Estimates, from a fitted model

Columns: ML-estimated bulk modulus [gigapascals]; ML-estimated heat of formation [eV/atom]; ML-estimated Young's modulus [gigapascals]
Nb0.4Ta0.6C0.967, 329 -0.75 501
R-3 MnP0.94Bi0.06Se3, 33.9 -0.48 43.1
CoN2, 230 0.24 346
PdN2, 127 0.36 191
Ca3Eu2Mn4Co6P10, 76 -0.89 153
HfC0.485N0.485, 273 -1.60 462
HfCu5PtAu8, 165 -0.18 120
Cs3GaS3, 17.8 -1.37 20.9
CoIn2Se4, 36.7 -0.56 45.2
CeAl5Ir, 108 -0.67 169
Sr1.85Eu0.15Sb, 33.5 -1.02 48.2
NaSr12VI18O6, 22.7 -2.17 28.5
WSn0.02As1.98, 177 -0.14 236
Ti2Si, 141 -0.72 251
CaO6, 24.5 -0.84 34.0
Yb2(MoO4)3, 67 -2.63 92
H3Ge, 6.6 0.18 15.4
Te2Os3Au, 112 0.10 117
Mn1.95Sn2.05, 62 -0.09 106
K0.08TaTl0.92S3, 32.1 -0.90 43.9
ErNdIrO5, 160 -2.74 166
NdNiSi2, 115 -0.83 179
Cd2CrWO6, 176 -1.91 180
Ru3O, 263 -0.26 248
tetragonal Sr2CaCu2(BiS4)2 (I4/mmm, no. 139), 51 -1.17 68
EuBr3, 23.8 -2.03 28.8
Ta2GaO, 228 -1.13 224
ZrMoCo, 176 -0.22 157
Cs3TlCdBr6, 12.8 -1.60 17.0
SrAl2C2, 118 -0.35 232
RuSe1.4625S0.4875, 160 -0.59 254
La0.6Ba1.4NiO4, 107 -2.47 128